Read every value below as a machine-learned estimate of what the stated method would give, not as a calculation or measurement. Some random noise has been added.

Using estimated HSE06, we find that the trapping energy (energy released when the neutral cluster binds one more neutral interstitial) for one S atom in an interstitial position bound to a monovacancy with three B substituted in its first shell in α-Ge is about 4.5 eV.
At the estimated HSE06 level, the pair binding energy for neutral pair from neutral constituents (positive if bound) for the $\mathrm{Ti_{i}}$-$\mathrm{Ti_{i}}$ associate in cubic Y$_{2}$O$_{3}$ is 0.3 eV.
Question: For 1L MoS₂ with a single As atom replacing Mo sitting right next to a single W adatom, what is the binding energy (cost of moving the two defects far apart, all species neutral) in estimated HSE06? Answer: 3.3 eV.
The short answer is that the estimated HSE06 binding energy (isolated defects minus complex) for neutral pair from neutral constituents for a defect pair of substitutional Ca and a Sc interstitial in silicon is 2.8 eV.
Property: neutral-interstitial binding energy; system: a single C interstitial bound to a single SnV defect in Ge; estimated HSE06 value: 4.4 eV.
